| crystal | method | remark | electron barrier from the first layer into the second [eV] |
|---|---|---|---|
| In0.3125Ga0.6875As0.0625Sb0.9375/GaAs1−xSbx (x = 0.8125) heterojunction, (001) orientation, at the in-plane lattice constant of InAs | ML-HSE06 with spin–orbit coupling | this method failed a lab check | -0.04 |
| In0.4375Al0.0625Ga0.5As0.5P0.5/Al0.5625Ga0.4375As0.9375Sb0.0625 on GaAs(001) | ML-HSE06 with spin–orbit coupling | this method failed a lab check | 0.33 |
| In0.125Ga0.875As0.6875P0.3125/Al0.5625Ga0.4375As0.8125P0.1875 heterojunction, (001) orientation, at the in-plane lattice constant of GaAs | ML-HSE06 with spin–orbit coupling | this method failed a lab check | 0.21 |
| In0.4375Ga0.5625As0.125P0.875/AlP on ZnSe0.5Te0.5(110) | ML-HSE06 with spin–orbit coupling | this method failed a lab check | 0.06 |
| GaSb/GaAs heterojunction, (001) orientation, at the in-plane lattice constant of GaAs | ML-HSE06 with spin–orbit coupling | this method failed a lab check | -0.17 |
| AlxGa1−xAs (x = 0.5)/Si1−xGex (x = 0.25) heterojunction, (001) orientation, at the in-plane lattice constant of GaAs | ML-HSE06 with spin–orbit coupling | this method failed a lab check | -0.72 |
| In0.3125Al0.1875Ga0.5As/Al0.125Ga0.875As0.625Sb0.375 on GaAs(001) | ML-HSE06 with spin–orbit coupling | this method failed a lab check | 0.28 |
| In0.875Ga0.125As/In0.125Al0.75Ga0.125As0.125Sb0.875 on InAs(001) | ML-HSE06 with spin–orbit coupling | this method failed a lab check | 1.38 |
| AlAs/InxGa1−xAs (x = 0.9375) heterojunction, (110) orientation, at the in-plane lattice constant of MgS0.1875Se0.8125 | ML-HSE06 with spin–orbit coupling | this method failed a lab check | -0.82 |
| ZnSe/In0.25Al0.75As on GaAs(001) | ML-HSE06 with spin–orbit coupling | this method failed a lab check | 0.16 |
| InxGa1−xAs (x = 0.875)/Al0.1875Ga0.8125As0.4375Sb0.5625 heterojunction, (110) orientation, at the in-plane lattice constant of GaAs0.3125Sb0.6875 | ML-HSE06 with spin–orbit coupling | this method failed a lab check | 0.67 |
| Zn0.3125Cd0.6875Se/In0.5Al0.5As0.8125P0.1875 on GaAs(001) | ML-HSE06 with spin–orbit coupling | this method failed a lab check | 0.70 |
| In0.375Al0.4375Ga0.1875As0.4375Sb0.5625/AlAs heterojunction, (110) orientation, at the in-plane lattice constant of GaSb | ML-HSE06 with spin–orbit coupling | this method failed a lab check | -0.11 |
| GaAs0.5Sb0.5/Al0.375Ga0.625As0.6875Sb0.3125 on In0.525Ga0.475P(001) | ML-HSE06 with spin–orbit coupling | this method failed a lab check | 0.16 |
| AlxGa1−xAs (x = 0.4375)/AlxGa1−xAs (x = 0.1875) heterojunction, (001) orientation, at the in-plane lattice constant of GaSb | ML-HSE06 with spin–orbit coupling | this method failed a lab check | -0.23 |
| Zn0.25Cd0.5Mg0.25Se/CdS heterojunction, (001) orientation, at the in-plane lattice constant of InP0.5625Sb0.4375 | ML-HSE06 with spin–orbit coupling | this method failed a lab check | -0.28 |
| In0.625Al0.1875Ga0.1875As/AlxGa1−xAs (x = 0.125) heterojunction, (001) orientation, at the in-plane lattice constant of In0.3125Al0.6875P | ML-HSE06 with spin–orbit coupling | this method failed a lab check | 0.36 |
| In0.25Al0.75As0.4375P0.5625/GaAs1−xPx (x = 0.1875) heterojunction, (001) orientation, at the in-plane lattice constant of GaAs | ML-HSE06 with spin–orbit coupling | this method failed a lab check | 0.03 |
| Si1−xGex (x = 0.0625)/AlAs1−xPx (x = 0.125) heterojunction, (001) orientation, at the in-plane lattice constant of Si0.875Ge0.125 | ML-HSE06 with spin–orbit coupling | this method failed a lab check | 0.18 |
| In0.5625Al0.0625Ga0.375As/GaAs on In0.1875Ga0.8125As(110) | ML-HSE06 with spin–orbit coupling | this method failed a lab check | 0.16 |
| In0.1875Ga0.8125Sb/In0.6875Al0.3125As on GaSb(110) | ML-HSE06 with spin–orbit coupling | this method failed a lab check | -0.61 |
| AlAs/AlxGa1−xAs (x = 0.3125) heterojunction, (001) orientation, at the in-plane lattice constant of GaAs | ML-HSE06 with spin–orbit coupling | this method failed a lab check | 0.15 |
| Ge/AlxGa1−xAs (x = 0.25) heterojunction, (110) orientation, at the in-plane lattice constant of Si0.03125Ge0.96875 | ML-HSE06 with spin–orbit coupling | this method failed a lab check | 0.17 |
| GaAs/Al0.5625Ga0.4375As0.625Sb0.375 heterojunction, (001) orientation, at the in-plane lattice constant of Al0.625Ga0.375P | ML-HSE06 with spin–orbit coupling | this method failed a lab check | -0.29 |